Estimated by a model fitted to DFT

Within ML-predicted r2SCAN+rVV10, ScS(100)/Dy(10-10) is found to have a work of separation of 1.37 J/m^2.
Within ML-predicted r2SCAN+rVV10, V6Si5(010)/FeNi(001) is found to have a work of separation of 4.75 J/m^2.
Cu3Au(110)/InSb(110) was studied in ML-predicted r2SCAN+rVV10 (remark: this method failed a lab check: work of separation), where its work of separation equals 1.73 J/m^2.
Hf5Te4(110)/AlTi4N3(0001) was studied in ML-predicted r2SCAN+rVV10, where its work of separation equals 2.59 J/m^2.
LaZn(110)/Cu3Sn(001) was studied in ML-predicted r2SCAN+rVV10, where its work of separation equals 2.14 J/m^2.
Within ML-predicted r2SCAN+rVV10, PdCu3(100)/LiCl(100) (remark: this method failed a lab check: work of separation) is found to have a work of separation of 0.51 J/m^2.
Within ML-predicted r2SCAN+rVV10, VIr3(110)/hexagonal NbN(10-10) is found to have a work of separation of 3.26 J/m^2.
NbAs(001)/Nb4N5(001) was studied in ML-predicted r2SCAN+rVV10, where its work of separation equals 3.53 J/m^2.
Within ML-predicted r2SCAN+rVV10, Ni3Ge(110)/SrBi2O4(100) (remark: this method failed a lab check: work of separation) is found to have a work of separation of 1.45 J/m^2.
Within ML-predicted r2SCAN+rVV10, P63/mmc Cr2AlC(0001) on Im-3m K(111) is found to have a work of separation of 1.14 J/m^2.
P63/mmc ZrNi3(10-10) on P41212 MgAs4(101) was studied in ML-predicted r2SCAN+rVV10 (remark: this method failed a lab check: work of separation), where its work of separation equals 2.22 J/m^2.
ScGe2(021)/ScAl3(110) was studied in ML-predicted r2SCAN+rVV10, where its work of separation equals 2.5 J/m^2.
P42/mnm IrO2(100) on I4/mmm TaNi2(112) was studied in ML-predicted r2SCAN+rVV10, where its work of separation equals 4.9 J/m^2.
Within ML-predicted r2SCAN+rVV10, C2/m Nb2Se(100) on P42/mnm SnO2(100) (remark: this method failed a lab check: work of separation) is found to have a work of separation of 2.04 J/m^2.
Within ML-predicted r2SCAN+rVV10, Nb3Ge(100)/Mo3Si(110) is found to have a work of separation of 4.8 J/m^2.
Within ML-predicted r2SCAN+rVV10, Re(0001)/BaS(100) (remark: this method failed a lab check: work of separation) is found to have a work of separation of 1.27 J/m^2.
tetragonal MoO2(001)/Ta4N5(001) was studied in ML-predicted r2SCAN+rVV10, where its work of separation equals 2.67 J/m^2.
Within ML-predicted r2SCAN+rVV10, the calcium hexaboride-structured YB6(111)–Cr(110) interface (remark: this method has passed no lab check, and failed one on pairs that react) is found to have a work of separation of 3.44 J/m^2.
Within ML-predicted r2SCAN+rVV10, TiAl(110)/RuAs2(010) (remark: this method failed a lab check: work of separation) is found to have a work of separation of 2.57 J/m^2.
InTe(110)/CuInTe2(110) was studied in ML-predicted r2SCAN+rVV10 (remark: this method failed a lab check: work of separation), where its work of separation equals 0.66 J/m^2.
R-3m RbTmO2(10-14) on P21/c La2SiO5(100) was studied in ML-predicted r2SCAN+rVV10, where its work of separation equals 1.26 J/m^2.
Within ML-predicted r2SCAN+rVV10, I4/m Ti4O5(101) on P-3m1 PtSe2(0001) is found to have a work of separation of 2.27 J/m^2.
the Ta-ended aluminium diboride-structured TaB2(0001)–Rh(111) interface was studied in ML-predicted r2SCAN+rVV10 (remark: this method has passed no lab check, and failed one on pairs that react), where its work of separation equals 6.21 J/m^2.
Within ML-predicted r2SCAN+rVV10, P63/mmc Zr(0001) on I4/mcm Zr2Ni(101) is found to have a work of separation of 3.28 J/m^2.